Rough figures, taken from calculations and perturbed at random.

With approximate r2SCAN, the GB segregation free energy for a solid solution of ruthenium in platinum at a temperature of 750 K is about 0.01 eV.
The short answer is that the approximate r2SCAN GB segregation free energy for a solid solution of sodium in titanium at a temperature of 800 K is about -0.16 eV.
Method: approximate r2SCAN; property: GB segregation free energy; structure: Ba in Ag at 750 K; value: -1.3 eV.
With exchange and correlation described by approximate r2SCAN, the GB segregation free energy for Y in Au at 900 K is -0.2 eV.
Based on approximate r2SCAN, the GB segregation free energy for a solid solution of zirconium in aluminum at a temperature of 450 K is estimated at -0.3 eV.
Approximate r2SCAN predicts the GB segregation free energy for a solid solution of silicon in aluminum at a temperature of 650 K to be about -0.30 eV.
Estimated GB segregation free energy for a solid solution of platinum in copper at a temperature of 500 K (approximate r2SCAN): about -0.1 eV.
With exchange and correlation described by approximate r2SCAN, the GB segregation free energy for Zr in Ru at 850 K is about -0.4 eV.
For a solid solution of zirconium in molybdenum at a temperature of 500 K, approximate r2SCAN gives the GB segregation free energy as -0.55 eV.
The GB segregation free energy for a solid solution of arsenic in gold at a temperature of 500 K, according to approximate r2SCAN, is -0.30 eV.
Method: approximate r2SCAN; property: GB segregation free energy; structure: a solid solution of scandium in titanium at a temperature of 450 K; value: about 0.0 eV.
Applied to a solid solution of oxygen in titanium at a temperature of 700 K, approximate r2SCAN gives the GB segregation free energy as about -0.2 eV.
The approximate r2SCAN data give the GB segregation free energy for Zr in Ni at 900 K as -1.08 eV.
We consider Ti in Co at 650 K, for which the approximate r2SCAN GB segregation free energy is about -0.47 eV.
This section concerns a solid solution of germanium in copper at a temperature of 750 K, whose GB segregation free energy in approximate r2SCAN is about -0.3 eV.
